Values estimated by a neural network for real and hypothetical materials:

When La$_4$Au$_2$O (No. 64) is calculated with ML-r2SCAN+rVV10, the K$_0$ is 68 GPa.